Estimates from a network trained on simulations for materials that may not exist (not first-principles results):

orthorhombic LiZr4AgTe4 (Cmmm, no. 65) was studied in ML-r2SCAN+rVV10, where its shear modulus equals 35.6 GPa.

Within ML-PBEsol, trigonal Ca2La5Sn2Pd6 (P3m1, no. 156) is found to have a resistivity at 300 K of 120 μΩ cm.